Estimates, from a fitted model

For each compound: ML-estimated fundamental band gap [electron-volts]; ML-estimated high-frequency dielectric constant; ML-estimated thermal conductivity [W m⁻¹ K⁻¹]
NaAl₂H₃Sn: 1.62 7.9 4.24
Fe2Mn(NO4)2: 2.08 3.89 2.67
Sr₂H₃I₀.₉₅Br₀.₀₅ (space group P-3m1): 3.07 4.35 2.00
V₁.₀₁₅S₀.₈O₁.₂: 0.63 9.4 3.80
Rb₃AuCl₆: 1.98 2.98 0.65
K₂HfNbCuSe₅: 0.87 7.9 0.76
K₅GeAs₃: 1.08 6.1 1.00
Lu₇RbS₁₁: 2.21 5.4 2.14